Machine-learning estimates, not calculations

We ran surrogate HSE06 on a lithium-for-hafnium substitution neighboring a missing oxygen atom in baddeleyite-type hafnium oxide and found that its E_bind (energy released on pairing) for (Li_{Hf}–v_{O}) (q = -1) from Li_{Hf} (q = -3) + v_{O} (q = +2) is 2.6 eV.